Surrogate-model predictions

ML-HSE06 run on ZnO in P63mc, Co migration by the interstitial mechanism, wurtzite, charge +1 finished: diffusion barrier = 0.77 eV
estimated HSE06 run on monoclinic HfO2 in P21/c, Na replacing a Hf atom next to a Cu atom at an interstitial site (remark: shallow levels aren't counted) finished: -2/-4 ionization level above the VBM = 5.53 eV